Approximate values from a learned model for real and hypothetical materials (not first-principles results).

Within ML-r2SCAN, orthorhombic lithium orthothiosilicate (Pnma) (remark: without LO-TO splitting) is found to have a highest optical phonon frequency at Γ of 578 cm⁻¹.

Within ML-r2SCANh, monoclinic ordered Sb$_{0.5}$As$_{1.5}$Ni (Cc) (remark: without LO-TO splitting) is found to have a highest optical phonon frequency at Γ of 273 cm⁻¹.